Estimates from a network trained on simulations for possibly hypothetical materials (not simulated directly).

When Re(0001) on Nb2O5(110) (B-type pentoxide structure) is calculated with ML-r²SCAN+rVV10 with HSE06 band edges, the electron barrier is 0.82 eV.
We ran ML-r²SCAN on ScSbO3 (space group Pna21) and found that its static dielectric constant is 18.4.
When an In$_{0.125}$Al$_{0.375}$Ga$_{0.5}$N/Al$_{x}$Ga$_{1-x}$N (x = 0.1875) heterostructure, strained to GaN (0001) is calculated with ML-HSE06 + spin-orbit coupling (remark: this method failed a lab check), the hole barrier from the first layer into the second is 0.04 eV.
We ran ML-r²SCAN+rVV10 with HSE06 band edges on CoSi$_{2}$ (110)/1L-InSe (remark: this method failed a lab check) and found that its electron barrier is 0.51 eV.
When Y$_{2}$CuAlP$_{5}$ (space group No. 36) is calculated with ML-r²SCAN, the shear modulus is 49 GPa.
When glassy magnesium-germanium-tellurium-selenium (18 at.% Mg, 6 at.% Ge, 53 at.% Te and 23 at.% Se) is calculated with ML-HSE (remark: a learned potential made the glass), the estimated gap without tail states is 1.66 eV.
When the (102) surface of AgZn2AlSe4 (space group I-42m) is calculated with ML-r²SCAN, the ionization energy is 5.90 eV.
When glassy germanium-silicon-tellurium-sulfur (19 at.% Ge, 25 at.% Si, 28 at.% Te and 28 at.% S) is calculated with ML-r²SCAN+rVV10 (remark: a learned potential made the glass), the density is 3.60 g/cm³.
We ran ML-r²SCAN on a learned potential's paths on Sn vacancy migration in Ac$_{2}$CoSnO$_{6}$ (space group No. 12) (ion charge: 2, path: the easiest) and found that its migration barrier is 2.67 eV.
When Lu$_{3}$O$_{4}$Br (space group No. 63) is calculated with ML-r²SCAN, the electronic permittivity is 3.75.
When amorphous Si87Ti13 oxide is calculated with an ML model of a learned potential, the density is 2.26 g/cm³.
When P63/mmc LaSeF(10-10) on P21/c La2SiO5(100) is calculated with ML-r²SCAN+rVV10 (remark: this method failed a lab check), the work of separation is 0.86 J/m².
We ran ML-r²SCAN on Mg$_{7}$ZnGe$_{8}$O$_{24}$ (space group No. 60) and found that its mean electron effective mass is 0.37 m_e.
When AgZnGaSe$_{3}$ (space group No. 15) is calculated with ML-r²SCAN, the mean electron effective mass is 0.117 m_e.
We ran ML-r²SCAN on a (11$\bar{2}$0)-oriented NiAgZnBi$_{2}$ surface (space group No. 160) and found that its work function is 4.35 eV.
When Sr$_{8}$Nb$_{6}$GeO$_{24}$ (space group No. 6) is calculated with ML-r²SCAN (remark: without LO-TO splitting), the highest zone-center phonon frequency is 871 cm-1.
We ran ML-r²SCAN with HSE06 band edges on Cl at the O position in HfBeNb$_{3}$MoO$_{10}$ (space group No. 15) (remark: further charges may be stable) and found that its transition level above valence band (+1/0) is 1.12 eV.
We ran ML-r²SCAN+rVV10 with HSE06 band edges on Ge (111) covered by Bi$_{3}$Se$_{4}$ (0001) (remark: this method failed a lab check) and found that its electron barrier is 0.59 eV.
When Rb$_{6}$Cd$_{5}$I$_{9}$Br$_{4}$Cl$_{3}$ (space group No. 71) is calculated with ML-HSE, the estimated band gap is 2.59 eV.
We ran ML-r²SCAN on Lu(OH)$_{2}$Cl (space group No. 11) (temperature: 300) and found that its mean lattice thermal conductivity with one isotope of each element at 300 K by the Boltzmann equation in r2SCAN is 5.2 W/(m K).
When LiBe$_{2}$In$_{3}$Ge$_{2}$ (space group No. 217) is calculated with ML-r²SCAN, the bulk modulus is 56 GPa.
We ran ML-r²SCAN on the (301) surface of CoGe9N11 (space group P4/mbm) (from the bulk band edges) and found that its ionization energy is 5.43 eV.
We ran ML-r²SCAN on a learned potential's paths on O vacancy migration in Ba$_{3}$ZrV$_{2}$O$_{9}$ (space group No. 5) (ion charge: -2, path: the easiest) and found that its migration barrier is 0.70 eV.
We ran ML-r²SCAN+rVV10 with HSE06 band edges on Mg at the Cu position in KCuS (space group No. 62) (remark: further charges may be stable) and found that its transition level above valence band (+1/0) is 1.94 eV.
We ran ML-GGA-PBEsol on Li$_{4}$Y$_{5}$Th$_{10}$N$_{20}$ (space group No. 129) and found that its bulk modulus is 149 GPa.
We ran ML-r²SCAN on NbBO4 (space group I41/amd) (remark: without LO-TO splitting) and found that its highest zone-center phonon frequency is 995 cm-1.
We ran an ML model of a dielectric-dependent hybrid + spin-orbit coupling on a LaAl$_{x}$Y$_{1-x}$O$_{3}$ (x = 0.5)/LaScO$_{3}$ heterostructure, strained to BaHf$_{0.25}$Ti$_{0.75}$O$_{3}$ (001) (remark: this method failed a lab check) and found that its hole barrier from the first layer into the second is -0.05 eV.
We ran ML-r²SCAN on titanium dissolved at low concentration in tin (space group No. 141) and found that its heat of solution from its element is 0.63 eV.
When glassy Mg$_{28.6}$Si$_{17.6}$O$_{33.9}$N$_{19.9}$ is calculated with ML-r²SCAN (remark: a learned potential made the glass), the formation energy is -2.19 eV/atom.
We ran ML-r²SCAN on a neutral missing O atom in CaMn$_{3}$Ru$_{4}$O$_{12}$ (space group No. 204) (O-rich growth conditions) and found that its formation energy is 3.91 eV.
We ran ML-HSE06 + spin-orbit coupling on an InP/AlAs$_{1-x}$Sb$_{x}$ (x = 0.375) heterostructure, strained to MgS$_{0.9375}$Te$_{0.0625}$ (110) (remark: this method failed a lab check) and found that its electron barrier from the first layer into the second is 0.20 eV.
We ran ML-r²SCAN on glassy germanium-arsenic-tellurium-sulfur (18 at.% Ge, 31 at.% As, 25 at.% Te and 26 at.% S) (remark: a learned potential made the glass) and found that its static dielectric constant is 13.7.